Machine-learning estimates, not calculations

When a complex of Ti in place of one Al atom and W on the Al site in alpha-Al2O3 is calculated with estimated HSE06 (remark: shallow levels aren't counted), the transition level below conduction band (+2/+1) is 4.56 eV.

When the nearest-neighbour configuration of Mn occupying one Ga site and substitutional O on the As site in zinc-blende GaAs is calculated with estimated HSE06 (remark: shallow levels aren't counted), the transition level below conduction band (+1/0) is 1.29 eV.